Rough figures, taken from calculations and perturbed at random

Crystal	Symmetry	System	Functional	Remark	Result
β-Si3N4	-	hafnium substituting for silicon paired with a silicon atom occupying a nitrogen site	approximate HSE06	-	energy lowering upon pairing, Hf_Si(0) + Si_N(0) → Hf_Si–Si_N(0) 0.62 eV
hexagonal La2O3	-	strontium atom occupying a lanthanum site next to a H_i interstitial	approximate HSE06	the host may rearrange around Sr_La–H_i(+1)	binding energy (attraction positive) for Sr_La(0) + H_i(+1) → Sr_La–H_i(+1) 0.57 eV
crystalline InGaZnO4, with Ga and Zn ordered in rows	-	O vacancy and Li occupying one Zn site side by side	approximate HSE06	-	binding energy of the neutral pair 3.43 eV
monoclinic ZrO2	-	nearest-neighbour pair of the Nb-on-Zr substitution and one Cl atom in place of a host O atom	approximate HSE06	-	reaction energy gain for Cl_O(+1) + Nb_Zr(-1) → Cl_O–Nb_Zr(0) 1.16 eV
2H-AlN	-	one O atom in place of a host N atom and the V_Al defect on neighbouring sites	approximate HSE06	v_Al can rearrange into a lower defect	binding energy of the pair in charge state +1 1.03 eV
zinc-blende GaAs	F-43m	Cu at a site normally held by Ga directly beside As on the Ga sublattice	approximate HSE06	-	binding energy with pair and constituents neutral 1.82 eV
3C-SiC	-	one B atom in place of a host Si atom next to P at a site normally held by Si	approximate HSE06	-	fixed-charge binding energy for B_Si(-1) + P_Si(+1) → B_Si–P_Si(0) 0.72 eV
wurtzite ZnO	-	V_O defect and the Si_Zn substitutional defect on neighbouring sites	approximate HSE06	Si_Zn–v_O(+4) may not be converged	binding energy of the complex formed via Si_Zn(+2) + v_O(+2) → Si_Zn–v_O(+4) -1.39 eV
zinc-blende CdTe	F-43m	substitutional In on the Cd site and the Cl-on-Te substitution on neighbouring sites	approximate HSE06	-	energy lowering upon pairing, Cl_Te(+1) + In_Cd(+1) → Cl_Te–In_Cd(+2) -0.32 eV
HfSiO4	I41/amd	vacancy of O next to a vacancy of Si	approximate HSE06	v_O–v_Si can rearrange into a lower defect; v_Si(0) can rearrange into a lower defect; v_Si can rearrange into a lower defect	E_B (neutral) 5.91 eV
Hf0.5Zr0.5O2 in hafnia's polar orthorhombic form, with Hf and Zr in alternate (001) planes	-	F_O-La_Hf complex	approximate HSE06	-	binding energy (positive if they attract) (F_O(-1) + La_Hf(-1) → F_O–La_Hf(-2)) 0.49 eV
α-Al2O3	-	complex of substitutional Zn on the Al sublattice and a Zn atom occupying an Al site	approximate HSE06	-	binding energy when E_F lies at the valence band's top -0.07 eV
monoclinic HfO2	P21/c	Lu_Hf-Sr_Hf pair	approximate HSE06	-	binding energy (positive if they attract) (Fermi level at the conduction band's bottom) -0.55 eV
bixbyite Y2O3	-	nearest-neighbour configuration of substitutional Al on the Y site and a single H interstitial	approximate HSE06	-	binding energy of the +1 complex 0.57 eV
β-Ga2O3	-	N occupying one O site with Ca on the Ga sublattice as its nearest neighbour	approximate HSE06	Ca_Ga–N_O(+1) has rearranged away from the named sites; the host may rearrange around Ca_Ga–N_O(+1)	pair binding energy at total charge +1 0.73 eV
diamond-cubic Ge	Fd-3m	nearest-neighbour pair of substitutional C on the Ge site and one C atom in place of a host Ge atom	approximate HSE06	-	association energy for C_Ge(0) + C_Ge(0) + e⁻ → C_Ge–C_Ge(-1) -0.92 eV
zinc-blende ZnSe	-	nearest-neighbour configuration of substitutional Al on the Zn site and substitutional Li on the Zn site	approximate HSE06	-	Fermi-level-dependent binding energy at the valence band's top 0.45 eV
silicon	-	first-neighbour pair formed by a single C atom replacing Si and C occupying one Si site	approximate HSE06	-	complex binding energy, C_Si(0) + C_Si(0) + e⁻ → C_Si–C_Si(-1) -0.35 eV
bixbyite In2O3	Ia-3	Ge at a site normally held by In in the first coordination shell of one Ge atom in place of a host In atom	approximate HSE06	-	reaction energy gain for Ge_In(+1) + Ge_In(+1) → Ge_In–Ge_In(+2) -0.2 eV
tetragonal SrTiO3	-	Fe at a site normally held by Ti adjacent to a vacant O site	approximate HSE06	sensitive to the host's soft mode; the perfect host can distort, which the reference lacks	stabilization energy of the pair in Fe_Ti(-1) + v_O(+2) → Fe_Ti–v_O(+1) 0.24 eV
α-quartz SiO2	-	S_O-V_O pair	approximate HSE06	-	stabilization energy of the pair in S_O(0) + v_O(0) → S_O–v_O(0) 0.13 eV
CuAu-I ordered InGaAs2	-	Be on Ga's site next to Te on As's site, an ordered alloy	approximate HSE06	-	binding energy (attraction positive) for Be_Ga(-1) + Te_As(+1) → Be_Ga–Te_As(0) 0.21 eV
diamond (C)	-	one S atom in place of a host C atom and O occupying one C site side by side	approximate HSE06	-	binding energy for O_C(0) + S_C(+1) → O_C–S_C(+1) 3.46 eV
wurtzite BeO	P63mc	B on Be's site next to a vacancy of Be	approximate HSE06	some electrons of B_Be–v_Be(-5) may be the host's own; B_Be–v_Be(-5) may not be converged; B_Be(-4) can rearrange into a lower defect; B_Be(-4) may not be converged	binding energy for E_F pinned at the conduction band's bottom -2.86 eV